Predictions of a model fitted to DFT for real and hypothetical materials (not first-principles results)

ML-r²SCAN+rVV10 run on ThP(100)/V2GaC(0001) interface finished: ΔΦ (ThP relative to V2GaC) = -1.98 eV
ML-r²SCAN+rVV10 run on ZrTe3(001)/Al(111) interface finished: ΔΦ (ZrTe3 relative to Al) = 0.81 eV
ML-r²SCAN+rVV10 run on YB12(110)/MgCu2(100) interface finished: ΔΦ (YB12 relative to MgCu2) = 0.88 eV
ML-r²SCAN+rVV10 run on NbGe2(0001)/body-centered cubic W(110) interface finished: ΔΦ (NbGe2 relative to W) = -0.64 eV
ML-r²SCAN+rVV10 run on Ta2AlC(0001)/Ag3Sn(001) interface finished: ΔΦ (Ta2AlC relative to Ag3Sn) = 0.68 eV
ML-r²SCAN+rVV10 run on V2B3(010)/Ni2Si(101) interface finished: ΔΦ (V2B3 relative to Ni2Si) = -0.93 eV
ML-r²SCAN+rVV10 run on NdHg(100)/LaGa2(0001) interface finished: ΔΦ (NdHg relative to LaGa2) = -1.20 eV
ML-r²SCAN+rVV10 run on SrRuO3(010)/PrMg2(100) interface finished: ΔΦ (SrRuO3 relative to PrMg2) = 1.69 eV
ML-r²SCAN+rVV10 run on hexagonal Co(0001)/Zr2InN(0001) interface finished: ΔΦ (Co relative to Zr2InN) = 0.47 eV
ML-r²SCAN+rVV10 run on Na(110)/Zr5Te4(100) interface finished: ΔΦ (Na relative to Zr5Te4) = -0.65 eV
ML-r²SCAN+rVV10 run on Pm-3m BaNbO3(100) on Pm-3m Ti3InN(100) finished: ΔΦ (BaNbO3 relative to Ti3InN) = -1.17 eV
ML-r²SCAN+rVV10 run on β-Co(111)/tetragonal YSi2(001) interface finished: ΔΦ (Co relative to YSi2) = 0.57 eV
ML-r²SCAN+rVV10 run on LaRh2(111)/Mg(0001) interface finished: ΔΦ (LaRh2 relative to Mg) = -0.77 eV
ML-r²SCAN+rVV10 run on Pm-3m TbHg(110) on I-43m Pd16S7(110) finished: ΔΦ (TbHg relative to Pd16S7) = -1.32 eV
ML-r²SCAN+rVV10 run on ZrN(100)/YMg(110) interface finished: ΔΦ (ZrN relative to YMg) = -1.59 eV
ML-r²SCAN+rVV10 run on Nb3Al2C(100)/TaS3(10-2) interface finished: ΔΦ (Nb3Al2C relative to TaS3) = -1.08 eV